film of Ga2O3 on SiGe3
functional: ML-r2SCAN with hybrid band edges
remark: a learned potential made the glass; this method failed a lab check
ΔEc (insulator relative to the semiconductor): -0.05 eV

film of La0.8Nb0.2O1.7 on 4H-SiC
functional: ML-r2SCAN with hybrid band edges
remark: a learned potential made the glass; this method failed a lab check
ΔEc (insulator relative to the semiconductor): 0.13 eV

film of Nd2Hf2O7 on 4H-SiC
functional: ML-r2SCAN with hybrid band edges
remark: a learned potential made the glass; this method failed a lab check; 4f levels left out
ΔEc (insulator relative to the semiconductor): 0.41 eV

film of Si0.8P0.2O2.1 on 4H-SiC
functional: ML-r2SCAN with hybrid band edges
remark: a learned potential made the glass; this method failed a lab check
ΔEc (insulator relative to the semiconductor): 3.56 eV

film of La0.7N0.3O1.8 on GaN
functional: ML-r2SCAN with hybrid band edges
remark: a learned potential made the glass; this method failed a lab check
ΔEc (insulator relative to the semiconductor): 1.52 eV

amorphous Hf2Tb2O7 on 3C-SiC
functional: ML-r2SCAN with hybrid band edges
remark: a learned potential made the glass; this method failed a lab check; 4f levels left out
ΔEc (insulator relative to the semiconductor): 2.78 eV

film of ScYO3 on ML MoS2
functional: ML-r2SCAN with hybrid band edges
remark: a learned potential made the glass; this method failed a lab check
ΔEc (insulator relative to the semiconductor): 3.32 eV

film of Zr0.7La0.3O1.85 on ML MoS2
functional: ML-r2SCAN with hybrid band edges
remark: a learned potential made the glass; this method failed a lab check
ΔEc (insulator relative to the semiconductor): 2.79 eV

film of B0.9Al0.1O1.5 on Ge
functional: ML-r2SCAN with hybrid band edges
remark: a learned potential made the glass; this method failed a lab check
ΔEc (insulator relative to the semiconductor): 4.86 eV

film of Ga0.9Hf0.1O1.13N0.28 on GaN
functional: ML-r2SCAN with hybrid band edges
remark: a learned potential made the glass; this method failed a lab check
ΔEc (insulator relative to the semiconductor): 0.35 eV

amorphous Ge0.8Si0.2O1.71N0.19 on GaN
functional: ML-r2SCAN with hybrid band edges
remark: a learned potential made the glass; this method failed a lab check
ΔEc (insulator relative to the semiconductor): 1.18 eV

film of Sb0.9Mg0.1O1.43N0.61 on GaN
functional: ML-r2SCAN with hybrid band edges
remark: a learned potential made the glass; this method failed a lab check
ΔEc (insulator relative to the semiconductor): 0.61 eV

film of La0.6Al0.4O1.09N0.27 on InAlAs2
functional: ML-r2SCAN with hybrid band edges
remark: a learned potential made the glass; this method failed a lab check
ΔEc (insulator relative to the semiconductor): 1.62 eV

film of Lu0.5Si0.5O1.27N0.32 on 4H-SiC
functional: ML-r2SCAN with hybrid band edges
remark: a learned potential made the glass; this method failed a lab check
ΔEc (insulator relative to the semiconductor): 1.34 eV

film of InN0.39O0.91 on Si
functional: ML-r2SCAN with hybrid band edges
remark: a learned potential made the glass; this method failed a lab check
ΔEc (insulator relative to the semiconductor): -1.31 eV

film of Ta0.8Zr0.2O2.4 on 3C-SiC
functional: ML-r2SCAN with hybrid band edges
remark: a learned potential made the glass; this method failed a lab check
ΔEc (insulator relative to the semiconductor): 1.41 eV